Predictions of a model fitted to DFT for known or invented materials (not calculations):

With ML-DFT (r2SCAN), we obtain for TiTa₆Mo₂ [#12] a volume of 17.2 A^3/atom.
Calculations on Ac₂Se₂S [#59] with ML-r²SCAN+rVV10 yield a volume of 31.0 A^3/atom.
With ML-DFT (r2SCAN), we obtain for Cu₂Si₃Se [#166] a volume of 18.6 A^3/atom.
With ML-DFT (r2SCAN), we obtain for Cs6TaNb5O18 [Pm] a volume of 18.0 A^3/atom.
With ML-DFT (r2SCAN), we obtain for YZrGe₂ [#38] a volume of 20.7 A^3/atom.
With ML-DFT (r2SCAN), we obtain for Zr₂MnAlCo₅Cu₂ [#8] a volume of 13.4 A^3/atom.
With ML-DFT (r2SCAN), we obtain for Co₂Ni₅Ir₂ [#2] a volume of 11.5 A^3/atom.
With ML-hybrid DFT (HSE06), we obtain for Na2PbPd [I41/a] a volume of 24.5 A^3/atom.